Surrogate-model predictions

monoclinic HfO2 in P21/c, complex of phosphorus at an oxygen site and a Sn_Hf substitution / surrogate HSE06 / neutral-state association energy: 0.69 eV
litharge-type SnO, fluorine substituting for oxygen paired with a Mg_Sn substitution / surrogate HSE06 / complex binding energy with E_F at mid-gap: 0.4 eV
monoclinic ZrO2, nearest-neighbor pair of interstitial O and a Ga atom occupying an O site / ML-predicted HSE06 / complex binding energy with E_F at the host's own trapped hole's level: -0.37 eV
diamond cubic Si, B on the Si site next to W on the Si site / surrogate HSE06 / binding energy in the neutral charge state: 1.43 eV
β-Si3N4, Hf substituting for Si beside Ag in place of one Si atom / surrogate HSE06 / pair binding energy at total charge 0: 0.36 eV
orthorhombic Si2N2O, Cl on O's site next to interstitial Cl / ML-predicted HSE06 / fixed-charge binding energy for Cl_O(+1) + Cl_i(0) → Cl_O–Cl_i(+1): 0.68 eV
wurtzite AlN, interstitial H paired with an extra, interstitial Ni atom / ML-HSE06 / binding energy (positive if they attract) (H_i(+1) + Ni_i(0) → H_i–Ni_i(+1)): 0.71 eV
crystalline InGaZnO4, with Ga and Zn ordered in rows, Al_Ga-Ga_In pair / ML-estimated HSE06 / binding energy (positive if they attract) (Al_Ga(0) + Ga_In(0) → Al_Ga–Ga_In(0)): -0.01 eV
rhombohedral LaAlO3, Mo on Al's site next to Na on La's site / ML-estimated HSE06 / binding energy of the pair in charge state -1: 0.52 eV
diamond-cubic Ge in Fd-3m, In on the Ge site next to Mg on the Ge site / ML-estimated HSE06 / energy lowering upon pairing, In_Ge(-1) + Mg_Ge(-2) + 3 h⁺ → In_Ge–Mg_Ge(0): 0.11 eV
β-Ga2O3 in C2/m, Ni_Ga-Zn_Ga pair / surrogate HSE06 / energy gain upon Ni_Ga(0) + Zn_Ga(-1) → Ni_Ga–Zn_Ga(-1): 0.13 eV
zinc-blende GaAs in F-43m, one Mn atom in place of a host Ga atom in the first coordination shell of interstitial Li / surrogate HSE06 / fixed-charge binding energy for Mn_Ga(-1) + Li_i(+1) → Mn_Ga–Li_i(0): 0.45 eV